# Machine-learning estimates for materials that may not exist

Ag2Cs2SiTe4 in Ibam / ML-r²SCAN+rVV10 (remark: without LO-TO splitting) / highest optical phonon frequency at Γ 345 cm⁻¹
CaMg5Zn3Sb4P6 in C2 / ML-r²SCAN+rVV10 (remark: without LO-TO splitting) / highest optical phonon frequency at Γ 377 cm⁻¹
LaAgTeSe in R-3m / ML-r²SCAN+rVV10 (remark: without LO-TO splitting) / highest optical phonon frequency at Γ 167 cm⁻¹
LuSe2 in C2/m / ML-r²SCAN (remark: without LO-TO splitting) / highest optical phonon frequency at Γ 228 cm⁻¹
Mg7Th2O11 in P4/nmm / ML-r²SCAN+U (remark: without LO-TO splitting) / highest optical phonon frequency at Γ 717 cm⁻¹
IrCuSrF8 in P-1 / ML-r²SCAN (remark: without LO-TO splitting) / highest optical phonon frequency at Γ 610 cm⁻¹
Mn2O5As in I41/amd / ML-r²SCAN+U (remark: without LO-TO splitting) / highest optical phonon frequency at Γ 868 cm⁻¹
PtBi2CaO6 in R3 / ML-r²SCAN (remark: without LO-TO splitting) / highest optical phonon frequency at Γ 622 cm⁻¹
Ca2ZnP2 in Cmc21 / ML-r²SCAN+rVV10 (remark: without LO-TO splitting) / highest optical phonon frequency at Γ 319 cm⁻¹
Sr3GaHO4 in I4/mcm / ML-r²SCAN (remark: without LO-TO splitting) / highest optical phonon frequency at Γ 1013 cm⁻¹
TiRbOF3 in Ama2 / ML-r²SCANh (remark: without LO-TO splitting) / highest optical phonon frequency at Γ 828 cm⁻¹
Na2SrCoV2O8 in P-3 / ML-r²SCAN+U (remark: without LO-TO splitting) / highest optical phonon frequency at Γ 923 cm⁻¹
Cr2UO6 in P42/mnm / ML-r²SCAN (remark: without LO-TO splitting) / highest optical phonon frequency at Γ 757 cm⁻¹
MnZn4Se5 in Cm / ML-r²SCAN+rVV10 (remark: without LO-TO splitting) / highest optical phonon frequency at Γ 239 cm⁻¹
TaLiNa2S4 in P-42m / ML-r²SCAN+rVV10 (remark: without LO-TO splitting) / highest optical phonon frequency at Γ 449 cm⁻¹
HfBa2O4 in I4/mmm / ML-r²SCAN+U (remark: without LO-TO splitting) / highest optical phonon frequency at Γ 562 cm⁻¹
PdMgBi2O6 in P21/c / ML-r²SCANh (remark: without LO-TO splitting) / highest optical phonon frequency at Γ 617 cm⁻¹
Tb(SeO3)F in P21/m / ML-HSE (remark: without LO-TO splitting) / highest optical phonon frequency at Γ 905 cm⁻¹
C9H6N2O in P-1 / ML-r²SCAN (remark: without LO-TO splitting) / highest optical phonon frequency at Γ 3266 cm⁻¹
IrYbO3 in I-4m2 / ML-r²SCAN (remark: without LO-TO splitting) / highest optical phonon frequency at Γ 632 cm⁻¹
BiRb2F5 in Pnma / ML-r²SCAN (remark: without LO-TO splitting) / highest optical phonon frequency at Γ 440 cm⁻¹
CaGeSiO5 in C2/c / ML-r²SCAN (remark: without LO-TO splitting) / highest optical phonon frequency at Γ 991 cm⁻¹
K2RaMnV2O8 in P-3m1 / ML-r²SCAN+U (remark: without LO-TO splitting) / highest optical phonon frequency at Γ 921 cm⁻¹
Cd3Rb2Ge2S8 in P-1 / ML-r²SCAN+rVV10 (remark: without LO-TO splitting) / highest optical phonon frequency at Γ 418 cm⁻¹
Mg4OF6 in P21 / ML-r²SCAN (remark: without LO-TO splitting) / highest optical phonon frequency at Γ 628 cm⁻¹
InCuIr in Pnma / ML-r²SCAN (remark: without LO-TO splitting) / highest optical phonon frequency at Γ 217 cm⁻¹
Cu4Mg7La3 in C2/m / ML-r²SCAN (remark: without LO-TO splitting) / highest optical phonon frequency at Γ 260 cm⁻¹
TaBe3N3 in P-6m2 / ML-r²SCAN (remark: without LO-TO splitting) / highest optical phonon frequency at Γ 902 cm⁻¹
Cs3La2AcSe6 in C2/m / ML-r²SCAN (remark: without LO-TO splitting) / highest optical phonon frequency at Γ 168 cm⁻¹
ZnBa2As2 in Cmc21 / ML-r²SCAN+rVV10 (remark: without LO-TO splitting) / highest optical phonon frequency at Γ 191 cm⁻¹
RuPd8Se15 in R3 / ML-r²SCAN+rVV10 (remark: without LO-TO splitting) / highest optical phonon frequency at Γ 242 cm⁻¹
CsTe2S6 in R3 / ML-r²SCAN+rVV10 (remark: without LO-TO splitting) / highest optical phonon frequency at Γ 424 cm⁻¹